Task: estimate the ML-r2SCAN+rVV10 result for a (001)-oriented BiSn₂In surface in Pmmn.
Answer: work function 4.16 eV

Q: What does ML-r2SCAN give for a (001)-oriented Sc₉Ni₃Gd₇Ca₂ surface in C2/m?
A: The work function is 2.89 eV.

Q: What does ML-r2SCAN give for the (111) surface of Cu2HfAl in Fm-3m?
A: The work function is 4.32 eV.

Q: What does ML-r2SCAN+rVV10 give for a (01-1)-oriented IrGe₅Sb₂ surface in P-1?
A: The work function is 4.64 eV.

Task: estimate the ML-r2SCAN result for the (102) surface of NiRhAg2 in P4/mmm.
Answer: work function 4.66 eV

Task: estimate the ML-r2SCAN result for a (111)-oriented Al₂Cu₃Ni surface in Cmmm.
Answer: work function 4.56 eV

Q: What does ML-r2SCAN give for a (100)-oriented AuCu₅Pt₆ surface in Immm?
A: The work function is 5.24 eV.

Q: What does ML-r2SCAN give for a (110)-oriented Lu₂BC₂ surface in I4/mmm?
A: The work function is 2.82 eV.